ML estimates (not simulated directly).

Within ML-r2SCAN+rVV10, a-SiWAlON (32.1 at.% Si, 3.3 at.% W, 1.5 at.% Al, 36.6 at.% O and 26.5 at.% N) (remark: a learned potential made the glass) is found to have an E of 139 GPa.
a-Se-Si-Ge (18 at.% Si and 10 at.% Ge, balance Se) was studied in ML-r2SCAN+rVV10 (remark: a learned potential made the glass), where its E equals 12.1 GPa.